Estimated by a model fitted to DFT

Task: estimate the estimated r2SCAN+rVV10 result for a film of Cr2O3(01-12) on AlGaN2(100) [wurtzite (11-20)].
Answer: work of separation (WoS) 3.7 J/m^2

Task: estimate the estimated r2SCAN+rVV10 result for a film of Sc2Se3(001) on Si(110).
Answer: work of separation (WoS) 1.4 J/m^2

Task: estimate the estimated r2SCAN+rVV10 result for R-3 ZnGeO3(0001) on Fm-3m Ar(100).
Answer: work of separation (WoS) 0.2 J/m^2

Task: estimate the estimated r2SCAN+rVV10 result for a film of BAs(100) on Ca4Bi2O(001).
Answer: work of separation (WoS) 1.1 J/m^2

Task: estimate the estimated r2SCAN+rVV10 result for a film of LiGa(111) on cubic La(100).
Answer: work of separation (WoS) 1.6 J/m^2

Task: estimate the estimated r2SCAN+rVV10 result for P63/mcm Y5Ge3(0001) on R-3m KLaTe2(01-12) (remark: this method failed a lab check: work of separation).
Answer: work of separation (WoS) 1.1 J/m^2

Q: What does estimated r2SCAN+rVV10 give for a film of SrHfO3(001) on InGaP2(100) [zincblende (110)]?
A: The work of separation (WoS) is 1.3 J/m^2.

Q: What does estimated r2SCAN+rVV10 give for CuPd(110) bonded to OsO2(101) (rutile type) (remark: this method has passed no lab check, and failed one on pairs that react)?
A: The interfacial cleavage energy is 2 J/m^2.

Q: What does estimated r2SCAN+rVV10 give for a film of Cu3Au(100) on Nb3Si(100)?
A: The work of separation (WoS) is 3.8 J/m^2.

Q: What does estimated r2SCAN+rVV10 give for a film of Nb6C5(11-1) on ErSb(100)?
A: The work of separation (WoS) is 2 J/m^2.

Q: What does estimated r2SCAN+rVV10 give for a film of YGe(010) on YOF(01-12) (remark: this method failed a lab check: work of separation)?
A: The work of separation (WoS) is 1.1 J/m^2.

Task: estimate the estimated r2SCAN+rVV10 result for Pm-3m HoHg(110) on Pm-3m KHgF3(110) (remark: this method failed a lab check: work of separation).
Answer: work of separation (WoS) 3.9 J/m^2

Task: estimate the estimated r2SCAN+rVV10 result for a film of Sc3InN(100) on YB4(001).
Answer: work of separation (WoS) 4.1 J/m^2

Task: estimate the estimated r2SCAN+rVV10 result for a film of Ru2Si(010) on LaRh2(100).
Answer: work of separation (WoS) 3.5 J/m^2

Q: What does estimated r2SCAN+rVV10 give for a film of Ru(10-10) on Sb2S3(100) (remark: this method failed a lab check: work of separation)?
A: The work of separation (WoS) is 2.8 J/m^2.

Q: What does estimated r2SCAN+rVV10 give for Pnnm CrB4(001) on Fd-3m ZrW2(111)?
A: The work of separation (WoS) is 5.7 J/m^2.

Q: What does estimated r2SCAN+rVV10 give for Na(110) bonded to Nb2C(01−12) (anti-CdI2 type) (remark: this method has passed no lab check, and failed one on pairs that react)?
A: The interfacial cleavage energy is 1.1 J/m^2.

Q: What does estimated r2SCAN+rVV10 give for a film of LaRh(010) on cubic CdS(110) (remark: this method failed a lab check: work of separation)?
A: The work of separation (WoS) is 1.3 J/m^2.

Q: What does estimated r2SCAN+rVV10 give for a film of Zr3AlN(021) on VB(010)?
A: The work of separation (WoS) is 4.6 J/m^2.

Q: What does estimated r2SCAN+rVV10 give for a film of Ir4Si5(001) on Ag3Sn(021)?
A: The work of separation (WoS) is 2.1 J/m^2.

Q: What does estimated r2SCAN+rVV10 give for I4/mmm NbPd3(112) on Cmc21 Ca3Ti2O7(110) (remark: this method failed a lab check: work of separation)?
A: The work of separation (WoS) is 1.5 J/m^2.

Task: estimate the estimated r2SCAN+rVV10 result for a film of IrGe4(0001) on NiSi(011).
Answer: work of separation (WoS) 2.9 J/m^2

Task: estimate the estimated r2SCAN+rVV10 result for a film of In4Te3(010) on SrAl4O7(001).
Answer: work of separation (WoS) 0.6 J/m^2

Q: What does estimated r2SCAN+rVV10 give for a film of RuB2(001) on trigonal SiO2(10-11) (remark: this method failed a lab check: work of separation)?
A: The work of separation (WoS) is 2.1 J/m^2.